Machine-learning estimates, not calculations

## 4H-SiC, single Se atom replacing Si and the N_C substitutional defect side by side
ML-HSE06 results
equilibrium binding energy at the conduction band's bottom: 1.7 eV

## rutile SnO2 (P42/mnm), nearest-neighbor pair of scandium at a tin site and hafnium substituting for tin
ML-predicted HSE06 results
remark: shallow levels aren't counted
+1/0 ionization level above the VBM: 0.45 eV

## In0.5Ga0.5As, with In and Ga in alternate (001) planes (the real alloy is mostly random), Hf at a site normally held by In directly beside substitutional Ta on the In site
surrogate HSE06 results
remark: shallow levels aren't counted
transition level above valence band (+3/+2): 0.09 eV

## monoclinic HfO2, Mo_Hf-Nb_Hf pair
ML-estimated HSE06 results
fixed-charge binding energy for Mo_Hf(0) + Nb_Hf(0) → Mo_Hf–Nb_Hf(0): 0.05 eV

## ZrO2, +2 state of Cr atom at an interstitial site, monoclinic
ML-r2SCAN results
activation energy for migration: 2.72 eV

## sapphire (Al2O3), Ta_Al substitutional defect directly beside the Ge-on-Al substitution
estimated HSE06 results
remark: shallow levels aren't counted
transition level above valence band (+2/+1): 4.28 eV

## wurtzite AlN, As on N's site next to Ti on Al's site
ML-predicted HSE06 results
binding energy of the complex formed via As_N(0) + Ti_Al(0) → As_N–Ti_Al(0): 0.49 eV

## Ag, Sb_Ag + V_Ag complex, fcc
ML-estimated r2SCAN results
rate-limiting migration barrier: 0.58 eV

## rhombohedral LaAlO3 (R-3c), Hf on Al's site next to interstitial Cl
estimated HSE06 results
fixed-charge binding energy (q = +3): -0.07 eV

## diamond-cubic Ge, complex of sodium replacing a germanium atom and a S_Ge substitution
estimated HSE06 results
energy released by the reaction Na_Ge(-1) + S_Ge(+2) → Na_Ge–S_Ge(+1): 2.15 eV

## anatase TiO2, Sr-on-Ti substitution in the first coordination shell of a single Ti vacancy
ML-predicted HSE06 results
charge-neutral pair binding energy: 1.56 eV

## silicon, single Fe interstitial directly beside the Se_Si substitutional defect
ML-HSE06 results
binding energy (attraction positive) for Se_Si(+1) + Fe_i(+1) → Se_Si–Fe_i(+2): 0.16 eV

## beta-Ga2O3 (C2/m), As occupying one O site and Li at an interstitial site on neighbouring sites
ML-predicted HSE06 results
fixed-charge binding energy for As_O(-1) + Li_i(+1) → As_O–Li_i(0): 0.62 eV

## hexagonal La2O3, interstitial Pd in the 0 charge state
ML-predicted r2SCAN results
energy barrier for diffusion (excluding formation): 0.68 eV

## CaF2 (Fm-3m), one Zn atom in place of a host Ca atom directly beside substitutional Ti on the Ca site
ML-predicted HSE06 results
binding energy with pair and constituents neutral: 0.44 eV

## tetragonal SrTiO3, Be_Sr-Zn_Ti pair
ML-predicted HSE06 results
binding energy of the pair in charge state +1: 0.46 eV

## bixbyite In2O3 (Ia-3), nearest-neighbour configuration of the As_In substitutional defect and Ca occupying one In site
ML-HSE06 results
equilibrium binding energy at the conduction band's bottom: 0.48 eV

## 2H-MoS2, Be_Mo-Ge_Mo complex
ML-predicted HSE06 results
remark: shallow levels aren't counted
thermodynamic charge transition level (-1/-2) from the valence band: 0.46 eV

## alpha-quartz SiO2 (P3221), Nb on the Si site paired with a Zn_Si substitution
estimated HSE06 results
binding energy (attraction positive) for Nb_Si(+1) + Zn_Si(-1) → Nb_Si–Zn_Si(0): 1.6 eV

## C (Fd-3m), nearest-neighbor pair of an oxygen atom at an interstitial site and a beryllium atom occupying a carbon site
ML-estimated HSE06 results
binding energy of the pair in charge state 0: 3.89 eV

## orthorhombic Si2N2O, Cl at a site normally held by O as a nearest neighbour of a single N vacancy
ML-estimated HSE06 results
binding energy with the Fermi level at the conduction band's bottom: 0.07 eV

## wurtzite GaN, extra, interstitial O atom next to an O atom at an interstitial site
estimated HSE06 results
remark: shallow levels aren't counted
thermodynamic charge transition level (+2/+1) from the valence band: 0.32 eV

## zinc-blende GaAs, As on Ga's site next to interstitial F
surrogate HSE06 results
charge-conserving binding energy for As_Ga(+2) + F_i(-1) → As_Ga–F_i(+1): 0.87 eV

## InP (F-43m), -1 state of Cl_P–V_P pair, zinc-blende
ML-predicted r2SCAN results
migration barrier: 2.3 eV